Estimates for ideal, clean interfaces

Within ML-r2SCAN+rVV10, a film of P6$_3$mc CdSe(11$\bar{2}$0) on I222 Ag$_2$BaSnS$_4$(001) is found to have a work of interfacial separation of 0.7 J m-2.
Within ML-r2SCAN+rVV10, a film of P4/mmm NbIr(110) on I4/mmm MoSi$_2$(101) is found to have a work of interfacial separation of 4.84 J m-2.
Within ML-r2SCAN+rVV10, Ce(001) on TaN-ended Ta2N(11−21) (ε-Fe2N structure) (remark: this method has passed no lab check, and failed one on pairs that react) is found to have a work of separation (WoS) of 2.91 J m-2.
Within ML-r2SCAN+rVV10, P6/mmm TaB2(0001) on Cmmm BiTi8O7(010) is found to have a work of interfacial separation of 3.56 J m-2.
a film of I4/mmm TiAl$_3$(101) on I4$_1$22 CdAs$_2$(110) was studied in ML-r2SCAN+rVV10 (remark: this method failed a lab check: work of separation), where its work of interfacial separation equals 1.93 J m-2.
the MgTiO$_3$(0001)–Au(001) interface was studied in ML-r2SCAN+rVV10 (remark: this method failed a lab check: a work of adhesion's change between two substrates), where its work of separation (WoS) equals 0.83 J m-2.
P63/mmc Tl(0001) on Pm-3m ScRh3(111) was studied in ML-r2SCAN+rVV10, where its work of interfacial separation equals 2.21 J m-2.
a film of I4/mmm TiAl$_3$(101) on Pm$\bar{3}$m LaZn(100) was studied in ML-r2SCAN+rVV10, where its work of interfacial separation equals 2.94 J m-2.
a film of I$\bar{4}$2d ZnGeAs$_2$(101) on P2$_1$2$_1$2$_1$ KAs(010) was studied in ML-r2SCAN+rVV10, where its work of interfacial separation equals 0.51 J m-2.
Within ML-r2SCAN+rVV10, a film of P6$_3$/mcm Zr$_5$Ge$_3$(0001) on I4/mmm Pt$_2$Si(101) is found to have a work of interfacial separation of 3.41 J m-2.
Within ML-r2SCAN+rVV10, a film of P6$_3$/mmc Mg(10$\bar{1}$0) on Pm$\bar{3}$n Nb$_3$Te(100) is found to have a work of interfacial separation of 2.27 J m-2.
a film of P2$_1$/m TaSe$_3$(001) on Fm$\bar{3}$m Fe$_3$Si(110) was studied in ML-r2SCAN+rVV10, where its work of interfacial separation equals 1.74 J m-2.
a film of F$\bar{4}$3m AlP(110) on Pm$\bar{3}$m RbAu(110) was studied in ML-r2SCAN+rVV10, where its work of interfacial separation equals 0.87 J m-2.
Within ML-r2SCAN+rVV10, a film of Pm$\bar{3}$m BaNbO$_3$(110) on Fm$\bar{3}$m Li$_2$Te(110) (remark: this method failed a lab check: work of separation) is found to have a work of interfacial separation of 0.93 J m-2.
Within ML-r2SCAN+rVV10, a film of Pm$\bar{3}$m SmRh(111) on R$\bar{3}$m YOF(0001) (remark: this method failed a lab check: work of separation) is found to have a work of interfacial separation of 0.84 J m-2.
Fm-3m CsF(100) on Fddd SrN6(001) was studied in ML-r2SCAN+rVV10, where its work of interfacial separation equals 0.27 J m-2.
the CaF$_2$(110)–Be(0001) interface was studied in ML-r2SCAN+rVV10 (remark: this method failed a lab check: a work of adhesion's change between two substrates), where its work of separation (WoS) equals 0.35 J m-2.
Within ML-r2SCAN+rVV10, a film of P6/mmm YbSi$_2$(10$\bar{1}$1) on Pmmn RuB$_2$(110) is found to have a work of interfacial separation of 2.5 J m-2.
Within ML-r2SCAN+rVV10, Sb(0001) on HfGeO4(001) (scheelite structure) (remark: this method failed a lab check: a work of adhesion's change between two substrates) is found to have a work of separation (WoS) of 0.29 J m-2.
a film of P6$_3$/mmc Er(10$\bar{1}$0) on Pm$\bar{3}$m TbHg(100) was studied in ML-r2SCAN+rVV10, where its work of interfacial separation equals 2.55 J m-2.
a film of P6$_3$/mmc Mg(10$\bar{1}$1) on Pm$\bar{3}$m HfRu(110) was studied in ML-r2SCAN+rVV10, where its work of interfacial separation equals 2.67 J m-2.
Within ML-r2SCAN+rVV10, a film of R3m KNO$_3$(11$\bar{2}$0) on Fm$\bar{3}$m HfO$_2$(111) is found to have a work of interfacial separation of 0.61 J m-2.
Cu(111) on Zr-ended CaZrO3(010) (orthorhombic perovskite structure) was studied in ML-r2SCAN+rVV10 (remark: this method failed a lab check: a work of adhesion's change between two substrates), where its work of separation (WoS) equals 1.28 J m-2.
a film of P6$_3$/mcm Sc$_5$Ge$_3$(0001) on P6$_3$/mmc Ti$_2$GaN(0001) was studied in ML-r2SCAN+rVV10, where its work of interfacial separation equals 3.6 J m-2.